Estimated by a model fitted to DFT

P-3m1 La2O2Se(0001) on R-3m TlErS2(0001) by ML-predicted r2SCAN+rVV10 → work of separation 0.3 J/m²
P63/mmc Tc(0001) on Pnma Sr3SiO(100) by ML-predicted r2SCAN+rVV10 (remark: this method failed a lab check: work of separation) → work of separation 1.7 J/m²
Im-3m W(111) on Cmcm ScGe(001) by ML-predicted r2SCAN+rVV10 → work of separation 3.6 J/m²
P6/mmm BaAg₅(0001) covered by R-3m Ti₈C₅(01-15) by ML-predicted r2SCAN+rVV10 → work of separation 2.3 J/m²
Cmcm ZrSi(001) covered by P6/mmm CoSn(20-21) by ML-predicted r2SCAN+rVV10 → work of separation 2.7 J/m²
Fm-3m Fe₃Si(100) covered by P6₃/mmc Ru(10-10) by ML-predicted r2SCAN+rVV10 → work of separation 5.5 J/m²
C2/m TaSb₂(10-1) covered by Pm-3m PdCu₃(100) by ML-predicted r2SCAN+rVV10 → work of separation 2 J/m²
Fd-3m C(111) covered by P6₃/mmc Pt₂B(0001) by ML-predicted r2SCAN+rVV10 (remark: this method failed a lab check: work of separation) → work of separation 4.4 J/m²
Fm-3m Na₂Se(111) covered by R-3m Sb(0001) by ML-predicted r2SCAN+rVV10 (remark: this method failed a lab check: work of separation) → work of separation 0.2 J/m²
Fm-3m Rb₂TeCl₆(111) covered by Fm-3m Al(111) by ML-predicted r2SCAN+rVV10 (remark: this method failed a lab check: work of separation) → work of separation 0.7 J/m²
I4₁/a BaMoO₄(101) covered by P-6m2 MoC(10-11) by ML-predicted r2SCAN+rVV10 (remark: this method failed a lab check: work of separation) → work of separation 1.1 J/m²
Im-3m K(110) covered by Fm-3m Al(100) by ML-predicted r2SCAN+rVV10 → work of separation 0.8 J/m²
I-42d AgAlS₂(101) covered by P4₂/mnm V₈N(100) by ML-predicted r2SCAN+rVV10 (remark: this method failed a lab check: work of separation) → work of separation 2.6 J/m²
Fm-3m Cu(110) on P4/nmm BiOF(001) by ML-predicted r2SCAN+rVV10 (remark: this method failed a lab check: work of separation) → work of separation 1 J/m²
P3₂21 SiO₂(01-11) covered by P6₃/mmc Zr(10-10) by ML-predicted r2SCAN+rVV10 (remark: this method failed a lab check: work of separation) → work of separation 2.6 J/m²
Fm-3m Th(111) covered by I4/mcm Hf₂Si(211) by ML-predicted r2SCAN+rVV10 → work of separation 2.7 J/m²
R-3 Pd₂₀Te₇(01-12) covered by Pm-3m ScPd₃(100) by ML-predicted r2SCAN+rVV10 → work of separation 3.2 J/m²
P-3m1 TiSe2(0001) on I-43d Sc4C3(110) by ML-predicted r2SCAN+rVV10 (remark: this method failed a lab check: work of separation) → work of separation 2.4 J/m²
P-6m2 MoP(10-10) covered by P6/mmm TaB₂(10-12) by ML-predicted r2SCAN+rVV10 → work of separation 3.5 J/m²
Pm-3m Pd3Sn(111) on P-3m1 CaMg2Sb2(0001) by ML-predicted r2SCAN+rVV10 (remark: this method failed a lab check: work of separation) → work of separation 1.4 J/m²
F-43m CdS(110) covered by Pm-3m SrTl(110) by ML-predicted r2SCAN+rVV10 (remark: this method failed a lab check: work of separation) → work of separation 1.4 J/m²
P-6m2 MoP(10-10) covered by Pm-3m TbHg(110) by ML-predicted r2SCAN+rVV10 → work of separation 2.8 J/m²
Pm-3n Nb₃Ge(110) covered by Im-3m Li(100) by ML-predicted r2SCAN+rVV10 → work of separation 2.1 J/m²
Fm-3m AcH₂(110) covered by P4/mmm TiAl(101) by ML-predicted r2SCAN+rVV10 → work of separation 1.5 J/m²